Sr2LaRuO6 [Pc]
functional: ML-r2SCAN and HSE06
static dielectric constant: 21.6

Zr$_6$Mg$_6$HCl$_{18}$ [P1, no. 1]
functional: ML-r2SCAN and HSE06
static dielectric constant: 7.5

CaMnZrP$_3$O$_{12}$ [P1, no. 1]
functional: ML-r2SCAN+U and HSE06
static dielectric constant: 9.9

CsBe2ScAl6V2O18 [R-3m]
functional: ML-r2SCAN meta-GGA
static dielectric constant: 7.7

ordered LuTa$_{0.5}$Nb$_{0.5}$O$_4$ [P-3m1, no. 164]
functional: ML-r2SCAN+U and HSE06
static dielectric constant: 25.7

B$_{20}$P$_8$Se$_9$S$_6$N$_{12}$ [I4/m, no. 87]
functional: ML-r2SCAN meta-GGA
static dielectric constant: 6.30

LiMg<sub>7</sub>PI<sub>14</sub> [P4<sub>3</sub>2<sub>1</sub>2]
functional: ML-r2SCAN meta-GGA
static dielectric constant: 8.7

B7Te10 [R32]
functional: ML-r2SCAN and r2SCAN+rVV10
static dielectric constant: 8.6

Fe$_2$LaO$_4$ [I4$_1$/a, no. 88]
functional: ML-r2SCAN and HSE06
static dielectric constant: 21.5

Rb3AlO3 [C2/m]
functional: ML-r2SCAN meta-GGA
static dielectric constant: 8.6

ordered Sr$_{0.5}$Ca$_{0.5}$LiSe$_2$ [I222, no. 23]
functional: ML-r2SCAN and r2SCAN+rVV10
static dielectric constant: 13.7

La$_2$CaO$_4$ [Pbcn, no. 60]
functional: ML-r2SCAN meta-GGA
static dielectric constant: 26.1